ML-r2SCAN+rVV10 predicts that InSbSe in C2/m has a hole effective mass of 0.49 mₑ.